Estimates, from a fitted model

Table. ML-estimated elastic modulus [GPa].
Ni23P6 | 190
Sm2BaAl2O7 | 240
Mn0.97Co0.03NiGe | 160
TaNbAl2O8 | 240
Zr1.4Ti0.6O4 | 230
Be0.92Te0.08Ni | 200
Fe3AsO | 150
LuAg6Ge6 | 90
CrSi13 (C2/m, monoclinic) | 180
TiFe2B4 | 400
Er0.667Yb0.667Lu0.667Ge0.75Si1.25O7 | 190
Pd0.9Pt0.1 (Fm-3m, cubic) | 150
Mn5V | 190
Er2Gd2Ho2O21Si6 | 160
Ti6Al16Pd7 | 190
K0.85Na0.15B5.67 | 210